Values estimated by a neural network for real and hypothetical materials

Q: What does ML-r2SCAN give for SrSc₃Hf₄ in P4/mmm, no. 123?
A: The estimated band gap with spin-orbit coupling is 0.0 eV.

Task: estimate the ML-HSE06 result for ThMgF₆ in R3̄, no. 148.
Answer: estimated band gap with spin-orbit coupling 9.1 eV

Task: estimate the ML-r2SCAN result for ScMn₄Cr₄Ga₄ in R3̄m, no. 166.
Answer: estimated band gap with spin-orbit coupling 0.0 eV

Task: estimate the ML-HSE06 result for KSrPuF6 in P1.
Answer: estimated band gap with spin-orbit coupling 3.5 eV

Task: estimate the ML-r2SCAN result for RhPt₂Zn₈ in Immm, no. 71.
Answer: estimated band gap with spin-orbit coupling 0.0 eV

Q: What does ML-r2SCAN+rVV10 give for Cu₃InZrTe₄ in P2₁/m, no. 11?
A: The estimated band gap with spin-orbit coupling is 0.4 eV.

Task: estimate the ML-r2SCAN+rVV10 result for K₄US₅ in I4, no. 79.
Answer: estimated band gap with spin-orbit coupling 1.0 eV

Q: What does ML-r2SCAN give for Li₂TiVSi₂RuW in F4̄3m, no. 216?
A: The estimated band gap with spin-orbit coupling is 0.0 eV.

Task: estimate the ML-HSE06 result for HgHfS₃ in Cmc2₁, no. 36.
Answer: estimated band gap with spin-orbit coupling 2.1 eV

Task: estimate the ML-r2SCAN+rVV10 result for Ag₂LiGeSe₄ in I4̄, no. 82.
Answer: estimated band gap with spin-orbit coupling 0.0 eV

Task: estimate the ML-r2SCAN result for K₂Al₅Tl₃I₂₀ in Cc, no. 9.
Answer: estimated band gap with spin-orbit coupling 3.1 eV

Q: What does ML-r2SCAN+rVV10 give for Pd₂In₂S₇ in Imm2, no. 44?
A: The estimated band gap with spin-orbit coupling is 0.5 eV.

Task: estimate the ML-r2SCAN result for Sr₃Pd₈Bi in R3m, no. 160.
Answer: estimated band gap with spin-orbit coupling 0.0 eV

Task: estimate the ML-r2SCAN result for InIrGaAl in C2/m.
Answer: estimated band gap with spin-orbit coupling 0.0 eV

Task: estimate the ML-HSE06 result for BaPd₂S₄ in P2₁/m, no. 11.
Answer: estimated band gap with spin-orbit coupling 1.8 eV

Q: What does ML-r2SCAN give for La6O2NTe3 in C2/m?
A: The estimated band gap with spin-orbit coupling is 0.0 eV.

Task: estimate the ML-r2SCAN result for Sn₆Bi₉Sb₃S₂ in I4/m, no. 87.
Answer: estimated band gap with spin-orbit coupling 0.0 eV

Q: What does ML-r2SCAN give for La₆IrAu₅ in Cmmm, no. 65?
A: The estimated band gap with spin-orbit coupling is 0.0 eV.

Q: What does ML-HSE06 give for LiLaSeS in P3m1, no. 156?
A: The estimated band gap with spin-orbit coupling is 3.2 eV.

Task: estimate the ML-r2SCAN+rVV10 result for FrSnSe₂S in P1̄, no. 2.
Answer: estimated band gap with spin-orbit coupling 1.5 eV

Q: What does ML-r2SCAN+U give for Ra2CuTeO6 in I4/m?
A: The estimated band gap with spin-orbit coupling is 1.6 eV.

Q: What does ML-HSE06 give for SrB2 in I4/mmm?
A: The estimated band gap with spin-orbit coupling is 0.0 eV.

Task: estimate the ML-r2SCAN+rVV10 result for BeZrTe in Cmcm.
Answer: estimated band gap with spin-orbit coupling 0.0 eV

Q: What does ML-r2SCAN give for LiTlSnS3 in Cc?
A: The estimated band gap with spin-orbit coupling is 2.1 eV.